Estimates, from a fitted model

# ML-estimated shear sound velocity [km s⁻¹]; ML-estimated thermal conductivity [W/(m K)]; ML-estimated bulk modulus [gigapascals]; ML-estimated volume per atom [Å³]
Re$_5$N$_3$ 3.41, 38.2, 397, 11.0
Ag$_2$LiBa$_3$Sb$_2$P 2.21, 1.24, 39.2, 29
Ge$_3$Ni$_9$C 2.58, 17.3, 186, 11.0
IrBiZr 2.25, 6.5, 149, 22
Ru$_{12}$Yb$_2$Si$_7$ 3.11, 8.7, 226, 14.2
Re0.9Mo0.1 2.83, 29.8, 354, 14.8
KTeAg$_2$S$_6$ 1.68, 0.53, 23.1, 25
Re$_2$Ca$_6$N$_6$O 3.32, 3.13, 101, 15.3
NbP$_2$O$_8$ 3.44, 5.2, 41.8, 13.7
Ca$_3$Eu$_2$Si$_3$O$_{12}$ 3.66, 4.99, 127, 12.6
NiSrSn$_2$O$_6$ 3.27, 3.55, 147, 12.6
Hf$_3$GeC$_2$ 3.28, 28.4, 201, 14.5
K2HfTeO6 4.07, 6.1, 151, 13.0
Gd2Te3O12 2.91, 2.99, 119, 13.0
Mg$_{0.8}$Si$_{0.2}$ 3.47, 20.6, 48.9, 21
Er0.9Y0.1 1.83, 8.8, 43.6, 31